bilayer PbBi2S4 / ML-r2SCAN+rVV10 (remark: this method failed a lab check) / work of separation: 0.280 J/m^2
crystalline Ru3W in contact with HfO2, with 7 interfacial O atoms per nm² / ML-r2SCAN (remark: a learned potential made the glass; this method failed a lab check) / gate electrode EWF: 5.12 eV
Ga (space group R-3m, No. 166), magnesium dissolved at low concentration / ML-r2SCAN+rVV10 / solution energy E_sol (elemental solute reference): 0.18 eV
amorphous Fe53Co30Ni6P11 / ML-r2SCAN (remark: a learned potential made the glass; the modulus is about 15% above a fully relaxed glass's) / E: 150 GPa
single-layer ZrNCl/Sn(101) / ML-r2SCAN+rVV10 with HSE06 band edges (remark: this method failed a lab check) / Schottky barrier to the conduction band: 0.18 eV
Ta-Mg-Ni glass (18 at.% Mg and 8 at.% Ni, balance Ta) / ML-r2SCAN (remark: a learned potential made the glass) / mass density: 13.23 g/cc
Cs1 Ho1 K2 O8 P2 (space group P-3m1, No. 164), Zr on the Ho site / ML-r2SCAN with HSE06 band edges (remark: further charges may be stable; 4f levels left out) / transition level ε(0/+1) measured from the VBM: 5.06 eV
amorphous S-Ga-Te (30 at.% Ga and 24 at.% Te, balance S) / ML-r2SCAN (remark: a learned potential made the glass) / DC dielectric constant: 15.1
Ga1 O3 Sc1 (space group R32, No. 155), Si on the Ga site / ML-r2SCAN with HSE06 band edges (remark: further charges may be stable) / transition level ε(0/+1) measured from the VBM: 5.45 eV
Fm-3m TaN(100) on R-3 CaSnO3(0001) / ML-r2SCAN+rVV10 with HSE06 band edges (remark: this method failed a lab check) / Schottky barrier to the conduction band: 0.00 eV
F43 Sr13 Y6 (space group R3, No. 146) / ML-r2SCAN+rVV10 / mh: 13.6 m0
MgSe/AlGaSb (Al fraction 0.3125) heterojunction, strained to InAs (110) / ML-HSE06+SOC (remark: this method failed a lab check) / conduction-band edge of Al0.3125Ga0.6875Sb above that of MgSe: 0.17 eV